Formula, Symmetry, System, Method, Remark, Result
Y2ScAg, Imm2, -, ML-r²SCAN, -, electron-phonon resistivity at 300 K 70 micro-ohm cm
Sc2MnSi6, Pbam, -, ML-r²SCAN, -, E_form -0.42 eV/atom
glassy W0.67Y0.33O2.505, -, -, ML-r²SCAN, a learned potential made the glass, DC dielectric constant 11.6
Ba2AlSn3Sb5, C2/m, -, ML-r²SCAN+rVV10, -, α_V/3 at 300 K 13.6 10⁻⁶/K
niobium diselenide (0001) (P6_3/mmc)/gallium germanium telluride (0001) (R-3m), -, -, ML-r²SCAN+rVV10 with HSE06 band edges, this method failed a lab check, Schottky barrier height for electrons 1.08 eV
AlN, P6_3mc, Ca atom occupying an Al lattice site (Ca_{Al}), ML-r²SCAN, further charges may be stable, acceptor ionization energy (0/-) 1.11 eV
Co3In2Ge2, C2/m, (201) surface, ML-GGA-PBEsol, -, workfunction 4.43 eV
YRhS3, Pnma, (100) surface, ML-r²SCAN, -, ionization potential (IP) 5.46 eV